Neural-network predictions (not first-principles results)

According to ML-r2SCAN meta-GGA, MnO5SiSr [C2/c] has an effective mass (holes) of 2.69 m₀.
According to ML-r²SCAN+rVV10 with HSE06 band edges, an AlInN2(010) (Pmc2_1) [wurtzite (10-10)]/LuN(100) (Fm-3m) heterostructure has a valence band offset (AlInN2 relative to LuN) of -1.30 eV.
According to ML-r2SCAN meta-GGA, the interface between InNb and amorphous ZrO2 (remark: a learned potential made the glass; this method failed a lab check) has a gate electrode EWF of 4.03 eV.
At the ML-r2SCAN meta-GGA level, Ti2CoPbO6 [P1] shows a modulus of rigidity (G) of 51 GPa.
According to ML-HSE06 hybrid DFT, Cu4P10Si [R3m] has an electronic contribution to the dielectric constant of 11.4.
At the ML-r²SCAN+rVV10 level, a film of Cu(001) on La2SiO5(−101) (X1 oxyorthosilicate type) (remark: this method failed a lab check) shows an interface separation energy of 0.99 J/m².
At the ML-r²SCAN+rVV10 level, glassy ZrHfSiTiOx (Zr:Hf:Si:Ti = 45:27:20:8) (remark: a learned potential made the glass) shows a ρ of 5.78 g/cm3.
According to ML-r2SCAN meta-GGA, a neutral Cu monovacancy in Au6Cu2O [Fmmm] (in the copper-rich limit) has a defect formation enthalpy ΔHf of 0.39 eV.